Compound & Theory & W$_{ad}$ (unrelaxed) [J/m^2] \\
\hline
1L-MoSSe (S side down)/Pb(100) interface & ML-r2SCAN+rVV10 & 0.4 \\
1L-h-BN/Ru(0001) interface & ML-r2SCAN+rVV10 & 0.5 \\
1L-MoTe$_{2}$/VS$_{2}$ interface & ML-r2SCAN+rVV10 & 0.4 \\
monolayer MoSi2N4 on TaC(100) & ML-r2SCAN+rVV10 & 0.5 \\
1L-PtS$_{2}$/NiSi$_{2}$(111) interface & ML-r2SCAN+rVV10 & 0.7 \\
1L-MoSi$_{2}$N$_{4}$/NiTe$_{2}$ interface & ML-r2SCAN+rVV10 & 0.3 \\
1L-GaSe/NiTe$_{2}$ interface & ML-r2SCAN+rVV10 & 0.3 \\
monolayer GaTe on Ru(0001) & ML-r2SCAN+rVV10 & 1.4 \\